Surrogate-model predictions

Task: estimate the ML-predicted DFT (r2SCAN) result for interstitial In diffusion in zirconium oxide (ZrO2) [#137] (tetragonal, singly positive).
Answer: migration barrier 1.45 eV

Task: estimate the ML-estimated DFT (r2SCAN) result for Se migration by the interstitial mechanism in TiO2 [I41/amd] (anatase, charge +2).
Answer: migration barrier 1.19 eV